crystal, space group, case, theory, remark, result
rhombohedral Al4HgSb4Se, R3m, "Cd dopant on an Al site, in the growth that favours it most", ML-r2SCAN with HSE06 band edges, further charges may be stable, ΔH_f (E_F = E_VBM + E_g/2) 0.54 eV
monoclinic Zr2MnK2S6, C2/m, Zr antisite on the S site, "an ML model of the study of a defect (r2SCAN+rVV10, against HSE06's band edges)", further charges may be stable, "formation energy of the defect with the Fermi level at mid-gap, under growth conditions that favour it 3.44 eV"
BaAs2O6, C2/c, "interstitial Co, in the growth that favours it most", ML-r2SCAN with HSE06 band edges, further charges may be stable, ΔH_f (E_F = E_VBM + E_g/2) 1.58 eV
monoclinic Ti2Sc2O7, C2/m, Sr dopant on a Sc site, "an ML model of the study of a defect (r2SCAN, against HSE06's band edges)", further charges may be stable, "formation energy of the defect with the Fermi level at mid-gap, under growth conditions that favour it 1.32 eV"
triclinic ordered Zn0.5CdHg0.5SO, P-1, "S antisite on the Cd site, in the growth that favours it most", ML-r2SCAN+rVV10 with HSE06 band edges, further charges may be stable, ΔH_f (E_F = E_VBM + E_g/2) 2.31 eV
orthorhombic TaAsO4, Pna2_1, Te dopant on an As site, "an ML model of the study of a defect (r2SCAN, against HSE06's band edges)", further charges may be stable, "formation energy of the defect with the Fermi level at mid-gap, under growth conditions that favour it 0.61 eV"
rhombohedral MnSb2Se4, R-3m, "Mn-site vacancy, in the growth that favours it most", ML-r2SCAN with HSE06 band edges, further charges may be stable, ΔH_f (E_F = E_VBM + E_g/2) -0.58 eV
trigonal Cu2BaGeS4, P3_121, "Sr dopant on a Ba site, in the growth that favours it most", ML-r2SCAN with HSE06 band edges, further charges may be stable, ΔH_f (E_F = E_VBM + E_g/2) 0.03 eV
Cd7ZnTe8, F-43m, Ho on Te's site, "an ML model of the study of a defect (r2SCAN+rVV10, against HSE06's band edges, with one trapped carrier's self-interaction removed)", further charges may be stable, "formation energy of the defect with the Fermi level at mid-gap, under growth conditions that favour it 2.82 eV"
tetragonal ordered Ga0.5Al0.5P, P-4m2, "Al self-interstitial, in the growth that favours it most", ML-r2SCAN with HSE06 band edges, further charges may be stable, ΔH_f (E_F = E_VBM + E_g/2) 3.46 eV
Sr4CaO5, I4/m, "interstitial Ca, in the growth that favours it most", ML-r2SCAN with HSE06 band edges, further charges may be stable, ΔH_f (E_F = E_VBM + E_g/2) 2.37 eV
Cu2BeSnSe4, I-4, "Li on Be's site, in the growth that favours it most", ML-r2SCAN with HSE06 band edges, further charges may be stable, ΔH_f (E_F = E_VBM + E_g/2) 0.22 eV
monoclinic Al2Sr3As4, C2/c, "C dopant on an As site, in the growth that favours it most", ML-r2SCAN with HSE06 band edges, further charges may be stable, ΔH_f (E_F = E_VBM + E_g/2) 1.78 eV
tetragonal ordered Ge0.5Si0.5O2, I4_1/amd, interstitial H, "an ML model of the study of a defect (r2SCAN, against HSE06's band edges)", further charges may be stable, "formation energy of the defect with the Fermi level at mid-gap, under growth conditions that favour it 0.80 eV"
LiLa7Ta7IO32, Cm, "Li on I's site, in the growth that favours it most", ML-r2SCAN with HSE06 band edges, further charges may be stable, ΔH_f (E_F = E_VBM + E_g/2) 3.03 eV
monoclinic NpSc2K3S6, C2/m, "As dopant on a S site, in the growth that favours it most", ML-r2SCAN with HSE06 band edges, further charges may be stable, ΔH_f (E_F = E_VBM + E_g/2) 0.84 eV
hexagonal ordered MgW0.5Mo0.5N2, P-6m2, "Ru dopant on a Mo site, in the growth that favours it most", ML-r2SCAN with HSE06 band edges, further charges may be stable, ΔH_f (E_F = E_VBM + E_g/2) 3.12 eV
triclinic C6H15AgF6N3P, P-1, "F antisite on the N site, in the growth that favours it most", ML-r2SCAN with HSE06 band edges, further charges may be stable, ΔH_f (E_F = E_VBM + E_g/2) 1.68 eV
tetragonal GaAs, P4_2/mnm, "As self-interstitial, in the growth that favours it most", ML-r2SCAN+rVV10 with HSE06 band edges, further charges may be stable, ΔH_f (E_F = E_VBM + E_g/2) 2.81 eV
rhombohedral TiMgO3, R3c, "Al dopant on a Ti site, in the growth that favours it most", ML-r2SCAN with HSE06 band edges, further charges may be stable, ΔH_f (E_F = E_VBM + E_g/2) 0.53 eV
monoclinic MgCu2SiGe2S2, C2, "Al dopant on a Ge site, in the growth that favours it most", ML-r2SCAN with HSE06 band edges, further charges may be stable, ΔH_f (E_F = E_VBM + E_g/2) 1.22 eV
orthorhombic ordered Ba0.125Ca0.875Fe2SiO6, Fdd2, "P dopant on a Si site, in the growth that favours it most", ML-r2SCAN with HSE06 band edges, further charges may be stable, ΔH_f (E_F = E_VBM + E_g/2) -0.47 eV
orthorhombic TaSrO2N, Ima2, "interstitial H, in the growth that favours it most", ML-r2SCAN with HSE06 band edges, further charges may be stable, ΔH_f (E_F = E_VBM + E_g/2) 0.54 eV